Machine-learning estimates, not calculations

| compound | symmetry | system | functional | result |
|---|---|---|---|---|
| SiO2 | P3_221, No. 154 | migration of the I_O–Vac_O pair, α-quartz, -1 charge state | surrogate r2SCAN | migration barrier 4.86 eV |
| m-HfO2 | - | (F_i–Nb_Hf) defect complex | ML-HSE06 | E_bind (neutral pair from neutral constituents, isolated defects minus complex) 2.83 eV |
| alpha-Al2O3 | R-3c | Sr on Al's site next to Zr on Al's site | ML-HSE06 | E_bind (Fermi energy at mid-gap, isolated defects minus complex) 0.76 eV |
| monoclinic ZrO2 | P21/c | W on Zr's site next to interstitial N | ML-estimated HSE06 | E_bind (W_Zr× + N_i′ → (W_Zr-N_i)′, isolated defects minus complex) 1.01 eV |
| 3C-SiC | F-43m, No. 216 | (P_Si–F_Si) defect complex | surrogate HSE06 | E_bind (F_Si× + P_Si• → (F_Si-P_Si)•, isolated defects minus complex) 0.7 eV |